Machine-learning estimates, not calculations

Task: estimate the ML-HSE06 result for the Li_Zr-Sr_Zr complex in monoclinic ZrO2.
Answer: pair binding energy at total charge -5 -0.73 eV

Q: What does ML-estimated HSE06 give for Ag in place of one Si atom next to a Na_i interstitial in silicon?
A: The binding energy associated with Ag_Si(-1) + Na_i(+1) → Ag_Si–Na_i(0) is 0.79 eV.

Q: What does estimated HSE06 give for a vacant W site as a nearest neighbour of Zr occupying one W site in 2H-WSe2?
A: The binding energy with the Fermi level at the valence band's top is 1.15 eV.

Q: What does ML-predicted HSE06 give for Mo replacing a W atom next to an Y atom occupying a W site in bulk 2H-WS2?
A: The binding energy at E_F = the valence band's top is 0.01 eV.

Q: What does surrogate HSE06 give for gallium in place of one oxygen atom paired with lutetium in place of one zirconium atom in Hf0.5Zr0.5O2 in hafnia's polar orthorhombic form, with Hf and Zr in alternate (001) planes?
A: The pair binding energy at total charge -4 is -0.4 eV.

Task: estimate the ML-predicted HSE06 result for substitutional S on the O site with the In monovacancy as its nearest neighbour in bixbyite In2O3.
Answer: binding energy of the neutral pair 3.33 eV

Task: estimate the ML-estimated HSE06 result for the Fe_Al-Sb_Al complex in wurtzite AlN.
Answer: binding energy (positive if they attract) (Fe_Al(-1) + Sb_Al(0) → Fe_Al–Sb_Al(-1)) 0.44 eV

Q: What does ML-HSE06 give for In on Ge's site next to interstitial N in diamond-cubic Ge?
A: The reaction energy gain for In_Ge(-1) + N_i(0) → In_Ge–N_i(-1) is 0.36 eV.